# Approximate values from a learned model for materials that may not exist (not calculations)

ML-r2SCAN run on HfSnO4 in Cmmm finished: bulk modulus K = 217 GPa
ML-r2SCAN run on CuInTiSe3 in P21/m finished: bulk modulus K = 34.9 GPa
ML-r2SCAN+U run on Zn6Ba2Mg2Ga6O19 in R-3 finished: bulk modulus K = 124 GPa
ML-r2SCAN run on Y2Fe3Si3Ge2Mo5 in I-42m finished: bulk modulus K = 164 GPa
ML-r2SCAN+rVV10 run on SrPb15Se16 in Im-3m finished: bulk modulus K = 54 GPa
ML-r2SCAN run on Hf2CuZn in Fm-3m finished: bulk modulus K = 131 GPa
ML-r2SCAN run on ZrAlFe4Sn2 in P4/mmm finished: bulk modulus K = 113 GPa
ML-r2SCAN run on Al2Ga5Ge in Pmmm finished: bulk modulus K = 66 GPa
ML-r2SCAN run on Hf5ZrRu6 in Cmmm finished: bulk modulus K = 209 GPa
ML-r2SCAN run on Nb2InRe2Ge3Te3 in P4/mmm finished: bulk modulus K = 62 GPa
ML-r2SCAN run on Sc3CuAl3Sb2 in P-62m finished: bulk modulus K = 86 GPa
ML-r2SCAN+rVV10 run on PbLaLiS3 in Pnma finished: bulk modulus K = 55 GPa